Machine-learning estimates, not calculations

TiAl(001) (P4/mmm)/IrGe(011) (Pnma) stack | ML-predicted r2SCAN+rVV10 | work per unit area to separate the interface into two free surfaces 4.2 J/m2
YB<sub>4</sub>(110) (P4/mbm)/ScPd<sub>3</sub>(100) (Pm-3m) stack | ML-predicted r2SCAN+rVV10 | work per unit area to separate the interface into two free surfaces 3.55 J/m2